Formula, Symmetry, Theory, Bulk over shear modulus
Ca2ZnAsN, "P4/mmm, tetragonal", ML-DFT-r2SCAN, 1.36